Surrogate-model predictions (not calculations)

* amorphous Sb12Te47Se41: ML-r2SCAN+rVV10 (remark: a learned potential made the glass) Young's modulus 18 GPa
* TiNbGeV3(1 1 0) surface (space group P4mm): ML-GGA-PBEsol surface energy 2.2 J/m²
* InP/In0.625Al0.1875Ga0.1875As heterostructure, (110) orientation, at the in-plane lattice constant of InP: ML-HSE06 + spin-orbit coupling (remark: this method failed a lab check) hole barrier from the first layer into the second -0.4 eV
* Cs2Mg3SiAs4 (space group C222): ML-r2SCAN+rVV10 mean electron effective mass 0.5 electron masses